1. P-4m2 HgCdTe2(112) [zincblende (110)] on Cc Ga2Se3(010): ML-r2SCAN+rVV10 with HSE06 band edges VBO (HgCdTe2 − Ga2Se3) 0.50 eV
2. MgCdTe2 (Pmn21): ML-r2SCAN and r2SCAN+rVV10 static dielectric constant 8.7